Q: What does ML-r2SCAN on a learned potential's paths give for Ge_i diffusion in cubic Ge1 Hf1 Ni1 (space group F-43m) (path: the easiest)?
A: The migration barrier is 1.38 eV.

Task: estimate the ML-HSE06 on a learned potential's paths result for F_i diffusion in monoclinic F1 O12 Sr5 V3 (space group P21) (ion charge: -1, path: the easiest).
Answer: migration barrier 0.28 eV

Task: estimate the ML-r2SCAN on a learned potential's paths result for N vacancy migration in trigonal Al1 Cs1 N5 Si2 W1 (space group P3) (path: the easiest).
Answer: migration barrier 1.90 eV

Task: estimate the ML-HSE06 on a learned potential's paths result for Zn migration by the interstitial mechanism in Zn2Sr2Bi2O (space group I4/mmm) (charge: 2, path: the easiest).
Answer: migration barrier 0.44 eV

Task: estimate the ML-HSE06 on a learned potential's paths result for Bi_i diffusion in tetragonal Bi2 La14 O33 S2 (space group P4/nmm) (ion charge: 3, path: the easiest).
Answer: migration barrier 0.88 eV

Task: estimate the ML-r2SCAN on a learned potential's paths result for Ca vacancy migration in monoclinic As2 Ca1 O6 (space group C2/m) (ion charge: 2, path: the easiest).
Answer: migration barrier 1.70 eV

Task: estimate the ML-r2SCAN+U on a learned potential's paths result for Na_i diffusion in monoclinic Na1 O6 Si2 V1 (space group C2/c) (ion charge: 1, path: the easiest).
Answer: migration barrier 0.57 eV

Task: estimate the ML-r2SCAN+U on a learned potential's paths result for Li migration by the interstitial mechanism in LiCoFeF6 (space group P321) (charge: 1, path: the easiest).
Answer: migration barrier 0.29 eV

Q: What does ML-HSE06 on a learned potential's paths give for H vacancy migration in orthorhombic C6H4N2O7U (space group P212121) (ion charge: 2, path: the easiest)?
A: The migration barrier is 0.91 eV.

Q: What does ML-r2SCAN on a learned potential's paths give for O vacancy migration in tetragonal Mo1 O4 Sr1 (space group I41/a) (ion charge: -2, path: the easiest)?
A: The migration barrier is 0.70 eV.

Q: What does ML-r2SCAN on a learned potential's paths give for Y_i diffusion in rhombohedral Bi1 S3 Y1 (space group R3c) (ion charge: 3, path: the easiest)?
A: The migration barrier is 1.76 eV.

Q: What does ML-HSE06 on a learned potential's paths give for Cu vacancy migration in triclinic Ac2 Cu1 Ge4 O12 (space group P-1) (ion charge: 2, path: the easiest)?
A: The migration barrier is 1.76 eV.

Task: estimate the ML-r2SCAN on a learned potential's paths result for O_i diffusion in monoclinic Cr2 O1 P1 Sn4 (space group Pc) (path: the easiest).
Answer: migration barrier 0.81 eV

Task: estimate the ML-r2SCAN+U on a learned potential's paths result for Ba vacancy migration in triclinic Ba3 La1 Mn2 O12 Ti2 (space group P1) (ion charge: 2, path: the easiest).
Answer: migration barrier 4.06 eV

Q: What does ML-HSE06 on a learned potential's paths give for Ba_i diffusion in tetragonal As2 Ba2 O1 Sr2 (space group I4/mmm) (ion charge: 2, path: the easiest)?
A: The migration barrier is 0.73 eV.

Task: estimate the ML-HSE06 on a learned potential's paths result for Cu vacancy migration in hexagonal Cu1 F12 Sb2 (space group P63mc) (ion charge: 2, path: the easiest).
Answer: migration barrier 1.48 eV

Q: What does ML-HSE06 on a learned potential's paths give for Se vacancy migration in triclinic Hg1 Se3 Si1 (space group P-1) (ion charge: -2, path: the easiest)?
A: The migration barrier is 0.88 eV.

Task: estimate the ML-r2SCAN on a learned potential's paths result for Ag migration by the vacancy mechanism in Zr8Pt3Ag (space group P4/mmm) (path: the easiest).
Answer: migration barrier 1.01 eV

Task: estimate the ML-r2SCAN+rVV10 on a learned potential's paths result for Cd migration by the vacancy mechanism in Cd4Te3Se (space group P-43m) (charge: 2, path: the easiest).
Answer: migration barrier 0.87 eV

Q: What does ML-r2SCAN+rVV10 on a learned potential's paths give for Se_i diffusion in orthorhombic Hg1 Mg2 Se2 Te1 (space group Cmc21) (path: the easiest)?
A: The migration barrier is 0.42 eV.

Q: What does ML-HSE06 on a learned potential's paths give for H migration by the interstitial mechanism in C3H7N11O2 (space group Cmmm) (charge: 1, path: the easiest)?
A: The migration barrier is 0.56 eV.

Task: estimate the ML-HSE06 on a learned potential's paths result for Mg_i diffusion in tetragonal Mg2 O4 Zr1 (space group P4322) (ion charge: 2, path: the easiest).
Answer: migration barrier 0.60 eV

Q: What does ML-HSE06 on a learned potential's paths give for La vacancy migration in hexagonal Bi3 La2 Sc3 Te12 (space group P63mc) (ion charge: 3, path: the easiest)?
A: The migration barrier is 1.81 eV.

Task: estimate the ML-r2SCAN on a learned potential's paths result for B vacancy migration in hexagonal Al1 B1 In2 O6 (space group P63/m) (ion charge: 3, path: the easiest).
Answer: migration barrier 2.61 eV